Values estimated by a neural network for materials that may not exist (not calculations).

## Co₆Ga₃Cr₂Ta₅ [#6]
ML-r²SCAN results
V/N: 13.6 Å^3/atom

## NaCa3Y3Cd6As6S5 [P3m1]
ML-r²SCAN results
V/N: 24.4 Å^3/atom

## Ru₃Bi₄Zr₆Y₁₀N₂ [#189]
ML-r²SCAN results
V/N: 23.5 Å^3/atom

## In₅Au [#12]
ML-r²SCAN results
V/N: 25.1 Å^3/atom

## Al₄GeO₃P₂H₄ [#14]
ML-r²SCAN results
V/N: 15.3 Å^3/atom

## Nb₂Sc₆C₇ [#147]
ML-r²SCAN results
V/N: 13.1 Å^3/atom

## Nb₈In₇LaO₃₂ [#5]
ML-r²SCAN results
V/N: 12.1 Å^3/atom

## Bi₂Pb₅S₈ [#10]
ML-HSE06+D3 results
V/N: 24.9 Å^3/atom

## Hf3SnN [Cmmm]
ML-r²SCAN results
V/N: 17.9 Å^3/atom

## Ir2AlGe [Pm-3m]
ML-r²SCAN results
V/N: 13.7 Å^3/atom

## Zn2InGa9 [P-3m1]
ML-r²SCAN results
V/N: 19.1 Å^3/atom

## C₂H₆N₄S [#4]
ML-r²SCAN results
V/N: 10.08 Å^3/atom